{"formula": "Y2MgNiO6", "sg": "P21/c", "xc": "ML-hybrid DFT (HSE06)", "predicted min. direct gap [eV]": 3.23}
{"formula": "Zn2PBr", "sg": "I-42d", "xc": "ML-r2SCAN+rVV10", "Young's modulus E [GPa]": 52}
{"formula": "HfZr3Al8", "sg": "P3m1", "xc": "ML-DFT (r2SCAN)", "ρ·λ [×10⁻¹⁶ Ω m²]": 41.6}
{"formula": "SrPbMgMoO6", "sg": "I-4", "xc": "ML-r2SCAN shifted to the HSE06 gap + spin-orbit coupling", "ideal PCE at 0.5 μm absorber thickness (direct transitions only) [%]": 1.8}